# Learned estimates of DFT results for real and hypothetical materials (not first-principles results)

amorphous Zr35Al35Hf30 oxide by ML-r2SCAN (remark: a learned potential made the glass) => low-frequency dielectric constant 17.3
melt-quenched amorphous Se-Ge-Sb-Te (28 at.% Ge, 23 at.% Sb and 9 at.% Te, balance Se) by ML-r2SCAN (remark: a learned potential made the glass) => low-frequency dielectric constant 25.5
melt-quenched amorphous Si33Al8.3O19.4N39.4 by ML-r2SCAN (remark: a learned potential made the glass) => low-frequency dielectric constant 7.8
amorphous Te81Si19 oxide by ML-r2SCAN (remark: a learned potential made the glass) => low-frequency dielectric constant 17.9
melt-quenched amorphous Te-Ge-Se-Si (22 at.% Ge, 11 at.% Se and 9 at.% Si, balance Te) by ML-r2SCAN (remark: a learned potential made the glass) => low-frequency dielectric constant 18.7
amorphous Cr85Ti12Ta3 oxide by ML-r2SCAN (remark: a learned potential made the glass) => low-frequency dielectric constant 12.5
amorphous Ta88Ge7Ti5 oxide by ML-r2SCAN (remark: a learned potential made the glass) => low-frequency dielectric constant 18.3
amorphous La86Al14 oxynitride with 49% N by ML-r2SCAN (remark: a learned potential made the glass) => low-frequency dielectric constant 28.0
melt-quenched amorphous silicon sodium boron oxide (Si0.54Na0.38B0.08O1.39) by ML-r2SCAN (remark: a learned potential made the glass) => low-frequency dielectric constant 5.45
amorphous P65B24Ge11 oxide by ML-r2SCAN (remark: a learned potential made the glass) => low-frequency dielectric constant 4.97
amorphous Zr72La28 oxynitride with 27% N by ML-r2SCAN (remark: a learned potential made the glass) => low-frequency dielectric constant 26.8
amorphous Pt66Si24Sc10 oxynitride with 18% N by ML-r2SCAN (remark: a learned potential made the glass) => low-frequency dielectric constant 13.3
amorphous Hf87Pb10Si3 oxide by ML-r2SCAN (remark: a learned potential made the glass) => low-frequency dielectric constant 19.2
amorphous Sn64W29Ga7 oxide by ML-r2SCAN (remark: a learned potential made the glass) => low-frequency dielectric constant 13.4
amorphous Ge35Se46Te19 by ML-r2SCAN (remark: a learned potential made the glass) => low-frequency dielectric constant 12.9
melt-quenched amorphous germanium zinc silicon tungsten oxide (Ge0.72Zn0.15Si0.06W0.07O1.92) by ML-r2SCAN (remark: a learned potential made the glass) => low-frequency dielectric constant 6.97
melt-quenched amorphous Si22.5La10.8Zr5.4O39.8N21.4 by ML-r2SCAN (remark: a learned potential made the glass) => low-frequency dielectric constant 14.6
melt-quenched amorphous gallium zinc oxide (Ga0.59Zn0.41O1.295) by ML-r2SCAN (remark: a learned potential made the glass) => low-frequency dielectric constant 11.8
amorphous Cu55La28Ga17 oxide by ML-r2SCAN (remark: a learned potential made the glass) => low-frequency dielectric constant 16.9
a-Co-Y-As-Sb (13 at.% Y, 10 at.% As and 9 at.% Sb, balance Co) by ML-r2SCAN (remark: a learned potential made the glass) => low-frequency dielectric constant 15.9
melt-quenched amorphous silicon tantalum phosphorus titanium oxide (Si0.39Ta0.27P0.2Ti0.14O2.235) by ML-r2SCAN (remark: a learned potential made the glass) => low-frequency dielectric constant 8.2
melt-quenched amorphous Te-As-Sb (30 at.% As and 21 at.% Sb, balance Te) by ML-r2SCAN (remark: a learned potential made the glass) => low-frequency dielectric constant 34.3
amorphous Ni66Si34 oxide by ML-r2SCAN (remark: a learned potential made the glass) => low-frequency dielectric constant 8.4
melt-quenched amorphous Te-Ga-Si (27 at.% Ga and 10 at.% Si, balance Te) by ML-r2SCAN (remark: a learned potential made the glass) => low-frequency dielectric constant 14.6